1. Hf₄CuSi₄/InGaAs₂(001): ML-r2SCAN interface energy 0.5 J/m²
2. Be/6H-SiC(000-1): ML-r2SCAN interface energy 2.1 J/m²
3. MgPd/SiGe(100): ML-r2SCAN interface energy 0.5 J/m²
4. ZrOs/Si(110), with interfacial P: ML-r2SCAN interface energy 0.4 J/m²
5. HfN on GaP(001): ML-r2SCAN interface energy 1.2 J/m²
6. YGa₆/SiGe(100): ML-r2SCAN interface energy 0.3 J/m²
7. NbO on Si(110), with segregated Ge: ML-r2SCAN interface energy -0.2 J/m²
8. NbSi₂/ZnTe(110): ML-r2SCAN interface energy 1.5 J/m²
9. HfGe₂/GaN(0001): ML-r2SCAN interface energy 0.6 J/m²
10. La/GaN(10-10): ML-r2SCAN interface energy -1.2 J/m²
11. Zn/diamond(110): ML-r2SCAN interface energy 3.8 J/m²
12. Mo/CdZnTe₂(110): ML-r2SCAN interface energy 1.5 J/m²
13. CaGe/ZnO(000-1): ML-r2SCAN interface energy -2.6 J/m²
14. MgIn/AlGaN₂(000-1): ML-r2SCAN interface energy 0.9 J/m²
15. Fe₃Sn/ZnO(0001): ML-r2SCAN interface energy 1.7 J/m²
16. VN/GaSb(100): ML-r2SCAN interface energy 0.8 J/m²
17. TiRu/BAs(001): ML-r2SCAN interface energy 1.3 J/m²
18. Au5Sn on AlGaAs2(001): ML-r2SCAN interface energy 0.3 J/m²
19. Ti₃AlC₂/BeTe(110): ML-r2SCAN interface energy -0.6 J/m²
20. Re₃B/BeTe(001): ML-r2SCAN interface energy 2.2 J/m²
21. Lu on GaSb(001): ML-r2SCAN interface energy -2.1 J/m²
22. TaCo₂Ga/AlN(0001): ML-r2SCAN interface energy 2.9 J/m²
23. SrGe/Ga₂AsSb(001): ML-r2SCAN interface energy -0.3 J/m²
24. Ni2Si on ZnO(0001): ML-r2SCAN interface energy 0.5 J/m²